Machine-learning estimates, not calculations

We ran ML-predicted r²SCAN+rVV10 on NiTe2(0001) [P-3m1]/GaN(111)A [F-43m] (remark: this method failed a lab check: work of separation) and found that its work of separation is 1.09 J/m².

When Hf(0001) [P6_3/mmc]/NbN(10-11) [P-6m2] is calculated with ML-predicted r²SCAN+rVV10, the work of separation is 4.19 J/m².

We ran ML-predicted r²SCAN+rVV10 on CoAl(110) [Pm-3m]/Sc5Ge3(0001) [P6_3/mcm] and found that its work of separation is 2.73 J/m².

We ran ML-predicted r²SCAN+rVV10 on Nb3Se4(10-10) [P6_3/m]/Cu3Al(100) [Pmmn] and found that its work of separation is 1.43 J/m².

When Ce(111) on top of ReB2(11−20) is calculated with ML-predicted r²SCAN+rVV10 (remark: this method has passed no lab check, and failed one on pairs that react), the work of separation is 4.23 J/m².

We ran ML-predicted r²SCAN+rVV10 on BiO2(100) [C2/c]/RbLuO2(0001) [R-3m] and found that its work of separation is 0.95 J/m².

We ran ML-predicted r²SCAN+rVV10 on Pnma Pd3B(001) on Cmcm Ta3N5(001) (remark: this method failed a lab check: work of separation) and found that its work of separation is 1.96 J/m².

When Nb2AlC(10-10) [P6_3/mmc]/NaCl(110) [Fm-3m] is calculated with ML-predicted r²SCAN+rVV10 (remark: this method failed a lab check: work of separation), the work of separation is 0.49 J/m².